# Neural-network predictions for real and hypothetical materials

Formula & Functional & Valence offset (film less substrate) [eV] \\
\hline
paraelectric BaAl$_{2}$O$_{4}$(0001) grown on tetragonal Ba$_{2}$SnO$_{4}$(001) & ML-r2SCAN+rVV10 with HSE06 band edges & -0.6 \\
tetragonal CsAuCl$_{3}$(001) grown on orthorhombic LaScO$_{3}$(111) & ML-r2SCAN+rVV10 with HSE06 band edges & 0.5 \\